Machine-learning estimates for materials that may not exist (not simulated directly)

| Compound | Symmetry | System | Theory | Remark | Result |
|---|---|---|---|---|---|
| Gd9In6GaO24 | R-3 | - | ML-r2SCAN meta-GGA | - | predicted Eg 3.21 eV |
| wurtzite LiCl | - | (21-30) surface plane | ML-r2SCAN meta-GGA | - | specific surface energy 0.29 J/m^2 |
| amorphous 36.9Sc2O3·46.2HfO2·16.9Ta2O5 | - | - | ML-r²SCAN+rVV10 | a learned potential made the glass | tensile modulus 132 GPa |
| B(11-20)/CaNb2O6(100) | - | - | ML-r²SCAN+rVV10 with HSE06 band edges | - | hole barrier from the film into the substrate 4.49 eV |
| amorphous Ta49Ge35Ni16 oxide | - | - | ML-r2SCAN meta-GGA | a learned potential made the glass | DC dielectric constant 12.5 |
| SrF2(110)/Mg2NF(001) | - | - | ML-r²SCAN+rVV10 with HSE06 band edges | - | hole barrier from the film into the substrate -5.02 eV |
| MgIn in contact with 6H-SiC(000-1) | - | - | ML-r²SCAN with HSE06 band edges | this method failed a lab check | φBn 1.69 eV |
| AgBi5S8 | F-43m | - | ML-r²SCAN+rVV10 | - | CBM effective mass 0.55 m_0 |
| KNaGd2O4 | P1 | neutral Gd vacancy, Gd-rich | ML-r2SCAN meta-GGA | - | defect formation enthalpy ΔHf 12.08 eV |
| β-Al0.75In0.5Ga0.75O3/β-Al1.5In0.25Ga0.25O3 heterojunction on β-Al0.75Ga1.25O3(−201) | - | - | an ML model of a dielectric-dependent hybrid + SOC | this method failed a lab check | electron barrier from the first layer into the second layer 0.87 eV |
| Ca2Cu5CoO8 | P-4m2 | T/K = 300 | ML-r2SCAN meta-GGA | - | κL (isotopically pure) 6.0 W/(m K) |
| K6SrCa2F12 | C2 | - | ML-r2SCAN meta-GGA | - | predicted Eg 6.95 eV |